# A fitted model's guesses for real and hypothetical materials (not first-principles results)

formula, symmetry, case, method, remark, result
"junction between KTaO3 and BaxPb1−xSnO3 (x = 0.5), (001) orientation, at the in-plane lattice constant of Ba0.5Pb0.5Zr0.5Ti0.5O3", -, -, an ML model of a dielectric-dependent hybrid with spin–orbit coupling, this method failed a lab check, valence band offset (KTaO3 relative to Ba0.5Pb0.5SnO3) 0.1 eV
a-NbNO5/single-layer WSe2 interface, -, -, ML-r²SCAN with hybrid band edges, a learned potential made the glass; this method failed a lab check, conduction band offset (NbNO5 relative to WSe2) -0.5 eV
LaO9Ta3, #62, "F substitutional on O (F_O), defect formation energy minimized over growth conditions", ML-r²SCAN with HSE06 band edges, further charges may be stable, formation energy with the Fermi level at midgap -1.4 eV
LaSn3 contact on 6H-SiC(0001), -, -, ML-r²SCAN with HSE06 band edges, this method failed a lab check, Schottky barrier to the conduction band 1.1 eV
zinc metatitanate, #161, -, ML-r2SCAN meta-GGA, without LO-TO splitting, highest optical phonon frequency at Γ 783 cm^-1
Al25.5La7.5Si3.9Sc2.4O60.8 glass, -, -, ML-r2SCAN meta-GGA, a learned potential made the glass, energy of formation -3.3 eV/atom
AlCuMn2, #225, -, ML-r2SCAN meta-GGA, without LO-TO splitting, highest optical phonon frequency at Γ 300 cm^-1
"SiO2/HfO2 (amorphous, oxide dipole layer with Al/Bi = 75/25)", -, -, ML-r2SCAN meta-GGA, a learned potential made the glass; this method failed a lab check; the HfO2 is largely crystalline, threshold-voltage change (ΔV_TH) -0.13 V
I4/mmm In(001) on Amm2 KNbO3(010), -, -, ML-r²SCAN+rVV10 with HSE06 band edges, this method failed a lab check, Schottky barrier to the conduction band -0.2 eV
Ru2ScSi2, #139, -, ML-r2SCAN meta-GGA, -, B_0 174 GPa
CoSO4, Pna21, -, ML-r2SCAN meta-GGA, -, high-frequency dielectric constant ε_∞ (r2SCAN) 3.0
amorphous Si75Hf25 oxide, -, -, ML-r²SCAN+rVV10, a learned potential made the glass, Young's modulus of elasticity 71 GPa
CdMg2O4Zn, #121, "(001) slab, from the bulk band edges", ML-r²SCAN+rVV10, -, valence band maximum below the vacuum level 5.5 eV
"junction between Si1−xGex (x = 0.59375) and AlAs1−xPx (x = 0.1875), (001) orientation, at the in-plane lattice constant of GaAs", -, -, ML-HSE06 with spin–orbit coupling, this method failed a lab check, valence band offset (Si0.40625Ge0.59375 relative to AlAs0.8125P0.1875) 1.0 eV
Pt3S8, R-3, (21-31) surface, ML-r2SCAN meta-GGA, -, E_surf 0.4 J/m^2
CdSTeZn, #8, temperature: 300, ML-r²SCAN+rVV10, -, "directionally averaged lattice thermal conductivity κ_l at room temperature for a monoisotopic composition (Peierls–Boltzmann equation, r2SCAN) 6 W/(m K)"
"junction between In0.4375Ga0.5625As0.625P0.375 and ZnS0.375Se0.3125Te0.3125, (110) orientation, at the in-plane lattice constant of Ge", -, -, ML-HSE06 with spin–orbit coupling, this method failed a lab check, valence band offset (In0.4375Ga0.5625As0.625P0.375 relative to ZnS0.375Se0.3125Te0.3125) 0.5 eV
film of Co(0001) on AlF3(10−10) (rhombohedral trifluoride structure), -, -, ML-r²SCAN+rVV10 with HSE06 band edges, -, Schottky barrier to the conduction band 2.9 eV
S4Y2Zn, #227, H in an interstitial position (H_i), ML-r²SCAN with HSE06 band edges, further charges may be stable, (1+/0) level relative to the valence band maximum 1.7 eV
magnesium metagermanate, #15, Ge self-interstitial (Ge_i), ML-r²SCAN with HSE06 band edges, further charges may be stable, (0/1−) level relative to the valence band maximum 4.2 eV
BiO6SbSr, #149, (0001) slab, ML-r²SCAN+rVV10, -, E_surf 1.0 J/m^2
Ge/In0.125Al0.1875Ga0.6875As on GaAs(001), -, -, ML-HSE06 with spin–orbit coupling, this method failed a lab check, valence band offset (Ge relative to In0.125Al0.1875Ga0.6875As) 0.6 eV
Co13Fe2, #164, (10-12) slab, ML-RPBE, -, E_ads of OH (RPBE) -0.4 eV
BiKSb, #37, (110) slab, ML-r²SCAN+rVV10, -, work function Φ 3.2 eV
Mn2MoSi, #123, -, ML-r2SCAN meta-GGA, -, estimated band gap 0.0 eV
Hf3Mn2S8, #12, -, ML-r2SCAN meta-GGA, -, shear modulus G 28 GPa
"SiO2/HfO2 (amorphous, oxide dipole layer with Al/Pr = 75/25)", -, -, ML-r2SCAN meta-GGA, a learned potential made the glass; this method failed a lab check; the HfO2 is largely crystalline, threshold-voltage change (ΔV_TH) -0.14 V
Lu5Nb3O20Ta2, #8, I substitutional on O (I_O), ML-r²SCAN with HSE06 band edges, further charges may be stable, (1+/0) level relative to the valence band maximum 3.7 eV
La5BPd2, Pm, -, ML-r2SCAN meta-GGA, -, shear modulus G 12 GPa
Al3NiPt4Y2, #115, -, ML-r2SCAN meta-GGA, -, formation enthalpy -1.1 eV/atom
"junction between In0.1875Al0.8125As0.1875P0.8125 and In0.3125Al0.6875As0.5P0.5, (110) orientation, at the in-plane lattice constant of GaAs", -, -, ML-HSE06 with spin–orbit coupling, this method failed a lab check, conduction band offset (In0.3125Al0.6875As0.5P0.5 relative to In0.1875Al0.8125As0.1875P0.8125) 0.1 eV
Hf16.1Ti13.8Nb3O67.2 glass, -, -, ML-r2SCAN meta-GGA, a learned potential made the glass, static dielectric constant 23